A fitted model's guesses for known or invented materials (not first-principles results):

We ran ML-r2SCAN on Y2Ni2Ga intermetallic (C2) and found that its hydrostatic bulk modulus is 95 GPa.

When YSiNiPt (Cmcm) is calculated with ML-r2SCAN, the hydrostatic bulk modulus is 154 GPa.

When Ti3NbC4 (titanium niobium carbide) (Pm-3m) is calculated with ML-r2SCAN, the hydrostatic bulk modulus is 281 GPa.

We ran ML-r2SCAN on LaMgAs2 (lanthanum magnesium arsenide) (I-42m) and found that its hydrostatic bulk modulus is 65 GPa.

When As20Li20Te2 (P-1) is calculated with ML-r2SCAN+rVV10, the hydrostatic bulk modulus is 35 GPa.

When Bi13Ni4Cu2In4Ba5 (P4nc) is calculated with ML-r2SCAN+rVV10, the hydrostatic bulk modulus is 51 GPa.

When Gd2SnO5 (gadolinium tin oxide) (C2/c) is calculated with ML-r2SCAN, the hydrostatic bulk modulus is 134 GPa.

When CuZn3Ba4S5O11 (P1) is calculated with ML-r2SCAN, the hydrostatic bulk modulus is 53 GPa.

When La3Mn3Cl2 (C2/m) is calculated with ML-r2SCAN+rVV10, the hydrostatic bulk modulus is 45 GPa.

We ran ML-r2SCAN on VMn2Rh3 intermetallic (Pmmm) and found that its hydrostatic bulk modulus is 195 GPa.

When Ca10As6O24Se (P-3) is calculated with ML-r2SCAN, the hydrostatic bulk modulus is 82 GPa.

We ran ML-r2SCAN on SrMg14ZnO16 (P4/mmm) and found that its hydrostatic bulk modulus is 155 GPa.